Machine-learning estimates, not calculations

lithium niobate (11−20) (lithium niobate structure)/zirconium(0001) interface | ML-estimated r²SCAN+rVV10 (remark: this method failed a lab check: a work of adhesion's change between two substrates) | ideal work of separation: 2.89 J/m2
palladium diarsenide (111) (Pa-3)/antimony(01-15) (R-3m) junction | ML-estimated r²SCAN+rVV10 | ideal work of separation: 1.29 J/m2
Pm-3m FeRh(100) on Cmcm ZrSi2(010) | ML-estimated r²SCAN+rVV10 | ideal work of separation: 4.31 J/m2
barium nickelate (10-10) (P6<sub>3</sub>/mmc)/tin niobate (100) (C2/c) junction | ML-estimated r²SCAN+rVV10 | ideal work of separation: 1.39 J/m2